Estimates, from a fitted model

For each compound: ML-estimated energy of formation [eV/atom]; ML-estimated volume per atom [Å³]; ML-estimated thermal conductivity [W m⁻¹ K⁻¹]; ML-estimated Debye temperature [kelvin]
Hf2N3: -1.74 10.75 6.3 468
Cu8O (I4/mmm, No. 139): -0.15 11.68 76 323
Ni0.201Ru0.469Se2: -0.41 19.49 2.33 298
Ge0.03Zr0.97S2: -1.75 22.5 7.1 276
Al2F8Pt: -3.07 11.75 3.63 410
ClORb3: -1.60 30.5 0.89 181
Fm-3m Co2SiO: -0.91 9.99 16.7 488
Fe2.6Ga0.4O4: -1.74 10.41 6.2 538
GeHfO8PtTi: -2.41 11.05 3.39 450
Bi2Cl12Cs4Cu: -1.59 31.7 0.423 143
Pd10B3: -0.26 12.64 46.4 288
Eu0.97Cd0.03O: -3.11 17.00 2.35 342
ZrPt2: -1.02 17.01 14.3 248
P63/mmc AsV2: -0.50 14.03 10.3 434
P63mc LiBe4AsO7: -2.64 9.03 5.2 756
S4I2: 0.01 31.2 1.98 141